# Properties predicted by machine learning for possibly hypothetical materials (not first-principles results)

ML-r²SCAN run on CdBiO2I(110) surface (space group #99) finished: VBM depth below vacuum = 5.98 eV
ML-r²SCAN run on Ca2ZnO3 (space group Cmc21), (010) surface finished: VBM depth below vacuum = 4.30 eV
ML-r²SCAN+U+rVV10 run on BeCrO4 (space group I-4), (101) surface finished: VBM depth below vacuum = 8.66 eV
ML-r²SCAN+rVV10 run on DyIF2 (space group R-3m), (10-14) surface (remark: 4f levels left out) finished: VBM depth below vacuum = 6.15 eV
ML-r²SCAN+rVV10 run on CaLaAgSe3 (space group P21/m), (101) surface finished: VBM depth below vacuum = 5.28 eV
ML-r²SCAN+rVV10 run on Zn4Rb2SiAs2P4(11-1) surface (space group #2) finished: VBM depth below vacuum = 3.56 eV
ML-r²SCAN+rVV10 run on Fe2GeO5(010) surface (space group #2) finished: VBM depth below vacuum = 6.34 eV
ML-r²SCAN run on SnCaCuNaS4(010) surface (space group #7) finished: VBM depth below vacuum = 4.67 eV
ML-r²SCAN run on Nd2Ba2O5(001) surface (space group #14) (remark: 4f levels left out) finished: VBM depth below vacuum = 4.03 eV
ML-r²SCAN+U run on BaSr5Cr2Ga2O12 (space group Amm2), (001) surface finished: VBM depth below vacuum = 3.22 eV
ML-r²SCAN+rVV10 run on InRbTe2(10-14) surface (space group #166) finished: VBM depth below vacuum = 4.60 eV
ML-r²SCAN run on CaSn2Te4Mo2Pb(0001) surface (space group #148) finished: VBM depth below vacuum = 4.17 eV
ML-r²SCAN run on ZnAg2F4(111) surface (space group #55) finished: VBM depth below vacuum = 6.46 eV
ML-r²SCAN+U run on FeSbO4 (space group Cmcm), (011) surface finished: VBM depth below vacuum = 7.52 eV
ML-r²SCAN run on Al2AuCuS4(103) surface (space group #121) finished: VBM depth below vacuum = 5.48 eV
ML-r²SCAN run on La3TlTe5(100) surface (space group #12) finished: VBM depth below vacuum = 5.00 eV